At the ML-r²SCAN level, LaAuGaZn2 [I-4m2] shows an opaque-surface solar absorptance α_sol of 36 %.
At the ML-r²SCAN level, Sr28Cr3Bi21Rh4 [R-3c] shows an opaque-surface solar absorptance α_sol of 63 %.